Approximate values from a learned model for real and hypothetical materials.

We ran ML-r2SCAN with hybrid band edges on a-Sc0.7Nb0.3Se1.8/4H-SiC (remark: a learned potential made the glass; this method failed a lab check) and found that its ΔE_c (Sc0.7Nb0.3Se1.8 relative to 4H-SiC) is 0.11 eV. When a-Sc0.5Y0.5O0.33N0.78/4H-SiC is calculated with ML-r2SCAN with hybrid band edges (remark: a learned potential made the glass; this method failed a lab check), the ΔE_c (Sc0.5Y0.5O0.33N0.78 relative to 4H-SiC) is -0.47 eV. We ran ML-r2SCAN with hybrid band edges on a-CaO/4H-SiC (remark: a learned potential made the glass; this method failed a lab check) and found that its ΔE_c (CaO relative to 4H-SiC) is -0.60 eV. We ran ML-r2SCAN with hybrid band edges on a-GaTbO3/GaN (remark: a learned potential made the glass; this method failed a lab check; 4f levels left out) and found that its ΔE_c (GaTbO3 relative to GaN) is 0.99 eV. When a-Zr0.7Hf0.3O1.22N0.52/SiGe is calculated with ML-r2SCAN with hybrid band edges (remark: a learned potential made the glass; this method failed a lab check), the ΔE_c (Zr0.7Hf0.3O1.22N0.52 relative to SiGe) is 1.02 eV. When amorphous ZrO2 on monolayer WS2 is calculated with ML-r2SCAN with hybrid band edges (remark: a learned potential made the glass; this method failed a lab check), the ΔE_c (ZrO2 relative to WS2) is 1.41 eV. When a-Al2Sn2O7/4H-SiC is calculated with ML-r2SCAN with hybrid band edges (remark: a learned potential made the glass; this method failed a lab check), the ΔE_c (Al2Sn2O7 relative to 4H-SiC) is -1.23 eV. When a-Ti0.6Pr0.4O1.8/Si is calculated with ML-r2SCAN with hybrid band edges (remark: a learned potential made the glass; this method failed a lab check; 4f levels left out), the ΔE_c (Ti0.6Pr0.4O1.8 relative to Si) is 0.84 eV.